Surrogate-model predictions

{"compound": "polar orthorhombic HfO2", "space_group": "Pca21", "system": "complex of a N interstitial and a Sn dopant on a Hf site (N_i–Sn_Hf)", "method": "ML-predicted HSE06 hybrid DFT", "remark": "shallow levels aren't counted", "(-1/+1) thermodynamic transition level above the valence band edge [eV]": 2.59}
{"compound": "3C-SiC", "system": "complex of an O dopant on a C site and an Al dopant on a C site (O_C–Al_C)", "method": "surrogate HSE06 hybrid DFT", "remark": "shallow levels aren't counted", "(+1/+2) thermodynamic transition level below the conduction band edge [eV]": 1.73}
{"compound": "hexagonal GaN", "system": "complex of a H interstitial and the Ga self-interstitial (H_i–Ga_i)", "method": "estimated HSE06 hybrid DFT", "remark": "shallow levels aren't counted", "(+2/+4) thermodynamic transition level above the valence band edge [eV]": 0.91}
{"compound": "alpha-Al2O3", "space_group": "R-3c", "system": "Ga on O's site next to interstitial Ni", "method": "ML-HSE06 hybrid DFT", "remark": "shallow levels aren't counted", "(+4/+5) thermodynamic transition level above the valence band edge [eV]": 1.95}
{"compound": "monoclinic ZrO2", "space_group": "P21/c", "system": "complex of a Be dopant on a Zr site and an Al dopant on a Zr site (Be_Zr–Al_Zr)", "method": "ML-predicted HSE06 hybrid DFT", "remark": "shallow levels aren't counted", "(0/+1) thermodynamic transition level above the valence band edge [eV]": 0.71}